ML-r2SCAN+rVV10 with HSE06 band edges gives a film of Pd3Sn(100) on Ag2SO4(011) (remark: this method failed a lab check) a φ_Bn of 1.5 eV.
ML-r2SCAN+rVV10 with HSE06 band edges predicts that a film of Nb(110) on MgO(100), coincidence cell 2 (remark: this method failed a lab check) has a φ_Bn of 2.7 eV.
ML-r2SCAN+rVV10 with HSE06 band edges predicts that a film of WSi2(001) on cubic CdS(110) (remark: this method failed a lab check) has a φ_Bn of 0.1 eV.
ML-r2SCAN+rVV10 with HSE06 band edges gives a film of ZrB2(10-11) on BaSrTi2O6(100) [perovskite (110)] (remark: this method failed a lab check) a φ_Bn of 0.1 eV.
ML-r2SCAN+rVV10 with HSE06 band edges gives Fm-3m Yb(110) on P42/mbc SeO2(100) (remark: this method failed a lab check) a φ_Bn of 1.7 eV.
ML-r2SCAN+rVV10 with HSE06 band edges gives a film of MoN(10-10) on cubic C(110) (remark: this method failed a lab check) a φ_Bn of 4.2 eV.
ML-r2SCAN+rVV10 with HSE06 band edges predicts that a film of TiN(100) on InNbO4(110) (remark: this method failed a lab check) has a φ_Bn of 0.9 eV.
ML-r2SCAN+rVV10 with HSE06 band edges gives a film of PtSi(101) on AlN(11-20), coincidence cell 2 (remark: this method failed a lab check) a φ_Bn of 3.0 eV.
ML-r2SCAN+rVV10 with HSE06 band edges gives P63/mmc Ti(10-10) on F-43m GaP(110) (remark: this method failed a lab check) a φ_Bn of 1.2 eV.
ML-r2SCAN+rVV10 with HSE06 band edges gives a film of Cu(110) on DyNiSb(110) (remark: this method failed a lab check; 4f levels left out) a φ_Bn of 0.2 eV.
ML-r2SCAN+rVV10 with HSE06 band edges gives Fm-3m Cu(111) on F-43m CdS(110) (remark: this method failed a lab check) a φ_Bn of 0.1 eV.
ML-r2SCAN+rVV10 with HSE06 band edges gives a film of Sr2Nb5O9(001) on NaF(100) (remark: this method failed a lab check) a φ_Bn of 2.5 eV.
ML-r2SCAN+rVV10 with HSE06 band edges gives Fm-3m ZrN(100) on P63mc BeO(10-10) (remark: this method failed a lab check) a φ_Bn of 4.0 eV.
ML-r2SCAN+rVV10 with HSE06 band edges predicts that I4/mmm TiAl3(001) on P63mc AlN(10-10) (remark: this method failed a lab check) has a φ_Bn of 2.5 eV.
ML-r2SCAN+rVV10 with HSE06 band edges predicts that a film of CoB(001) on MnPS3(001) (remark: this method failed a lab check) has a φ_Bn of 1.0 eV.
ML-r2SCAN+rVV10 with HSE06 band edges predicts that a film of NbC(100) on BaMg2Sb2(10-11) (remark: this method failed a lab check) has a φ_Bn of 0.6 eV.
ML-r2SCAN+rVV10 with HSE06 band edges predicts that a film of PtSn2(111) on YCrO3(100) (remark: this method failed a lab check) has a φ_Bn of 1.9 eV.
ML-r2SCAN+rVV10 with HSE06 band edges predicts that Fm-3m Au(100) on R-3m RbTmO2(0001) (remark: this method failed a lab check; 4f levels left out) has a φ_Bn of 4.4 eV.
ML-r2SCAN+rVV10 with HSE06 band edges gives a film of Pd(100) on ZnSe2(100) (remark: this method failed a lab check) a φ_Bn of 1.4 eV.
ML-r2SCAN+rVV10 with HSE06 band edges gives P6422 TaSi2(0001) on Cmc21 Si2N2O(010) (remark: this method failed a lab check) a φ_Bn of 3.9 eV.
ML-r2SCAN+rVV10 with HSE06 band edges predicts that a film of fcc Co(110) on GaP(110) (remark: this method failed a lab check) has a φ_Bn of 1.2 eV.
ML-r2SCAN+rVV10 with HSE06 band edges predicts that a film of CoSi2(111) on AgAlTe2(101) (remark: this method failed a lab check) has a φ_Bn of 1.1 eV.
ML-r2SCAN+rVV10 with HSE06 band edges gives P4/nmm ZrSiSe(001) on Fm-3m MnO(100) (remark: this method failed a lab check) a φ_Bn of 2.1 eV.
ML-r2SCAN+rVV10 with HSE06 band edges gives a film of Mo(111) on tetragonal ZrO2(100) (remark: this method failed a lab check) a φ_Bn of 1.6 eV.
ML-r2SCAN+rVV10 with HSE06 band edges predicts that a film of LaH2(111) on SrTiO3(100) (remark: this method failed a lab check) has a φ_Bn of 0.1 eV.
ML-r2SCAN+rVV10 with HSE06 band edges predicts that a film of V(100) on cubic CsPbBr3(100) (remark: this method failed a lab check) has a φ_Bn of 0.4 eV.
ML-r2SCAN+rVV10 with HSE06 band edges gives P21/m MoTe2(001) on Pm-3m PbTiO3(100) (remark: this method failed a lab check) a φ_Bn of 1.5 eV.
ML-r2SCAN+rVV10 with HSE06 band edges predicts that a film of Ta2N(10-10) on Ba4As2O(001), coincidence cell 3 (remark: this method failed a lab check) has a φ_Bn of 0.0 eV.
ML-r2SCAN+rVV10 with HSE06 band edges predicts that a film of monoclinic MoO2(10-1) on MgV2O6(001) (remark: this method failed a lab check) has a φ_Bn of 1.0 eV.
ML-r2SCAN+rVV10 with HSE06 band edges predicts that a film of TiIr3(100) on WO3(001) (remark: this method failed a lab check) has a φ_Bn of -0.9 eV.
ML-r2SCAN+rVV10 with HSE06 band edges gives a film of Ni3B(010) on hexagonal BN(0001) (remark: this method failed a lab check) a φ_Bn of 2.3 eV.
ML-r2SCAN+rVV10 with HSE06 band edges gives Cmmm Ta5B6(010) on I41/a ZrGeO4(001) (remark: this method failed a lab check) a φ_Bn of 1.5 eV.